{"formula": "K3OI", "sg": "Pm-3m", "case": "Cl on O's site", "xc": "ML-DD-RSH-CAM", "remark": "further charges may be stable", "transition level ε(+1/0) measured from the VBM [eV]": 3.67}
{"formula": "Yb2Pb3Se6S", "sg": "P6/mmm", "xc": "ML-r2SCAN+rVV10", "shear modulus μ [GPa]": 21.5}
{"formula": "MoSi₂(110)/monolayer MoSSe (Se side down)", "xc": "ML-r2SCAN+rVV10", "work of separation without relaxation [J/m²]": 0.77}
{"formula": "orthorhombic diphosphorus pentoxide", "sg": "Pnma, no. 62", "case": "Hᵢ center, growth conditions giving the lowest defect formation energy", "xc": "ML-r2SCAN+rVV10 with HSE06 band edges", "remark": "further charges may be stable", "defect formation enthalpy with the Fermi energy at midgap [eV]": 1.30}
{"formula": "Fd-3m LaRh2(110) on I-42m Cu2ZnGeS4(001)", "xc": "ML-r2SCAN+rVV10", "remark": "this method failed a lab check", "separation work [J/m²]": 2.25}
{"formula": "amorphous Fe₆₉Si₁₁Zr₂₀ alloy", "xc": "ML-DFT-r2SCAN", "remark": "a learned potential made the glass; the modulus is about 15% above a fully relaxed glass's", "Young's modulus (Y) [GPa]": 127}
{"formula": "AlN(0001) with a RhO₂ overlayer", "xc": "ML-r2SCAN with HSE06 band edges", "remark": "this method failed a lab check", "Schottky barrier Φn [eV]": 3.75}
{"formula": "Ru₄Si₃(001) deposited on BeTe(110)", "xc": "ML-r2SCAN+rVV10 with HSE06 band edges", "remark": "this method failed a lab check", "Schottky barrier Φn [eV]": 1.52}